GaAs0.5Sb0.5/In0.75Ga0.25P heterojunction, coherently strained to (001)-oriented GaAs0.0625Sb0.9375 by ML-HSE06 + spin-orbit coupling (remark: this method failed a lab check) → CBO (second layer − the first layer) 0.02 eV
Sr10GaSbP8O33 (space group P21/m) by ML-HSE06 → estimated E_gap 5.03 eV
TaV31C31H (space group C2/m) by ML-r2SCAN → G 217 GPa
AgPTe(100) surface (space group Pnma) by ML-RPBE → C adsorption energy (RPBE) 4.46 eV
niobium vanadium boride Nb2VB6 (space group P6/mmm), (30-31) slab by ML-r2SCAN → surface energy σ 2.27 J m⁻²
ZrRuZn4 (space group Cmcm), (113) surface by ML-r2SCAN → work function Φ 4.26 eV
amorphous SiO2/HfO2 stack with a layer of phosphorus oxide at a cation areal density of 10.9×10¹⁴ cm⁻² by ML-r2SCAN (remark: a learned potential made the glass; this method failed a lab check; the HfO2 is largely crystalline) → threshold voltage shift -0.478 V
Pm-3m TiIr3(100) on P-4m2 InGaSb2(001) [zincblende (100)] by ML-r²SCAN+rVV10 (remark: this method failed a lab check) → separation work 2.99 J m⁻²
Sc2Ti3HN4(301) surface (space group C2/m) by ML-r2SCAN → surface energy σ 1.47 J m⁻²
B5SbCl16F10 (space group P-1) by ML-r²SCAN+rVV10 → effective mass of a hole (m*h) 15.5 m_0
rhodium gold germanide RhAuGe2 (space group Pmn21), (100) slab by ML-r2SCAN → work function Φ 4.75 eV
crystalline Hf3TaN4 on amorphous ZrO2 with 7 O/nm² between them by ML-r2SCAN (remark: a learned potential made the glass) → unrelaxed work of separation 5.40 J m⁻²
SrTi0.75Ge0.25O3/PbSnO3 on BaHf0.75Sn0.25O3(001) by an ML model of a dielectric-dependent hybrid + spin-orbit coupling (remark: this method failed a lab check) → CBO (second layer − the first layer) -0.03 eV
In0.1875Ga0.8125As0.6875Sb0.3125/Ge heterojunction, coherently strained to (001)-oriented InP by ML-HSE06 + spin-orbit coupling (remark: this method failed a lab check) → VBO (first layer − the second layer) -0.35 eV
Ba3AsN (space group P63/mmc), interstitial Ba, in the growth that favours it most by ML-r²SCAN+rVV10 with HSE06 band edges (remark: further charges may be stable) → defect formation energy E^f for a mid-gap Fermi level 2.77 eV
GaAs0.5Sb0.5/In0.25Al0.0625Ga0.6875As on AlAs0.8125P0.1875(001) by ML-HSE06 + spin-orbit coupling (remark: this method failed a lab check) → CBO (second layer − the first layer) -0.36 eV
manganese scandium gallium sulfide MnScGaS4 (space group Pnma), (201) slab, from the bulk band edges by ML-HSE06 → VBM depth below vacuum 6.41 eV
Mg2Sc6Zn3As5Rh4 (space group P-3) by ML-HSE06 → estimated E_gap 0.00 eV
Pb2BeSi2O7(100) surface (space group P-1), from the bulk band edges by ML-HSE06 → VBM depth below vacuum 6.21 eV
copper nickel niobium oxide Cu2NiNbO4 (space group C2/m) by ML-r²SCAN+U, with HSE06's ε∞ → static dielectric constant ε0 16.2
barium calcium titanium nitride BaCaTi2N4 (space group P4mm) by ML-r2SCAN → G 46.8 GPa
zirconium titanium carbide Zr2Ti2C3 (space group C2/m) by ML-r2SCAN → intrinsic resistivity at 300 K 22.9 μΩ-cm
strontium lanthanum indium oxide SrLa7In8O24 (space group Pm-3m), (100) slab by ML-r2SCAN → surface energy σ 1.15 J m⁻²
InSnBSe5(11-1) surface (space group C2/m) by ML-r²SCAN+rVV10 → surface energy σ 0.26 J m⁻²
Re (0001)/α-MoB-structured MoB (112) interface by ML-r²SCAN+rVV10 (remark: this method failed a lab check) → ideal work of separation (W_sep) 5.05 J m⁻²
film of Li (110) on Mg4Ta2O9 (0001) by ML-r²SCAN+rVV10 (remark: this method failed a lab check) → separation work 1.37 J m⁻²
CaSn2Te3 (space group Immm) by ML-r²SCAN+rVV10 → compression modulus 44.5 GPa
crystalline HfLaC2 on amorphous SiO2 by ML-r2SCAN (remark: a learned potential made the glass; this method failed a lab check) → effective work function 3.28 eV
K4AuOBr(010) surface (space group Cmcm), from the bulk band edges by ML-HSE06 → VBM depth below vacuum 3.20 eV
amorphous Ho2Si2O7 deposited on Ga2AsSb by ML-r²SCAN with hybrid band edges (remark: a learned potential made the glass; this method failed a lab check; 4f levels left out) → CBO (barrier for electrons) 3.18 eV
β-Al0.5Ga1.5O3/β-Al1.25In0.25Ga0.5O3 heterojunction, coherently strained to (−201)-oriented β-Al1.25Ga0.75O3 by an ML model of a dielectric-dependent hybrid + spin-orbit coupling (remark: this method failed a lab check) → CBO (second layer − the first layer) 0.38 eV
YCd intermetallic (space group Pm-3m), Cd and Y on each other's sites, charge: 0 by ML-r2SCAN → swap energy ΔE_swap for two nearby atoms 1.88 eV